Learned estimates of DFT results (not calculations).

LuTa3S6 (P6322) / ML-r²SCAN / estimated E_gap 0.71 eV